# ML estimates for possibly hypothetical materials (not first-principles results)

| Compound | Symmetry | Case | Functional | Remark | Result |
|---|---|---|---|---|---|
| ScSiTe3 | P-31m | substitutional nitrogen on the tellurium site | ML-r2SCAN+rVV10 with HSE06 band edges | further charges may be stable | (0/−) thermodynamic transition level above the valence band edge 0.04 eV |
| TiNb3O6 (10-11) on a CuInSe2 (101) substrate | - | - | ML-r2SCAN+rVV10 with HSE06 band edges | - | VBO (TiNb3O6 − CuInSe2) -0.19 eV |